Calculated results with some random noise added

approximate HSE06 hybrid DFT gives the N_O–Ta_Hf complex in ferroelectric orthorhombic hafnium(IV) oxide (remark: some electrons of N_O–Ta_Hf(-3) may be the host's own; some electrons of N_O–Ta_Hf(-4) may be the host's own) a (3-/4-) thermodynamic transition level above the valence band edge of 5.51 eV.
approximate r2SCAN meta-GGA gives migration of the potassium interstitial in hexagonal boron nitride in P63/mmc (1+ charge state) a migration energy for two-dimensional diffusion in the (0 0 1) plane of 0.12 eV.
approximate r2SCAN meta-GGA gives H migration by the interstitial mechanism in SiC in P63mc (4H, charge -1) a migration energy for two-dimensional diffusion in the (0 0 1) plane of 2.11 eV.